Properties predicted by machine learning for materials that may not exist (not first-principles results).

Within ML-HSE06, Sn9Bi10Pb6S30 [R3m] is found to have an electronic permittivity of 12.7.
Within ML-r2SCAN+rVV10, GeO(NO3)2 [P-3] is found to have a predicted band gap of 3.23 eV.